Machine-learning estimates, not calculations

According to estimated HSE06, an extra, interstitial Cu atom beside Cl at a N site in h-BN in P63/mmc has a binding energy when E_F lies at the conduction band's bottom of 1.81 eV.
At the surrogate HSE06 level, one O atom in an interstitial position with substitutional Ca on the In site as its nearest neighbour in bixbyite In2O3 in Ia-3 shows a binding energy of the 0 complex of 1.09 eV.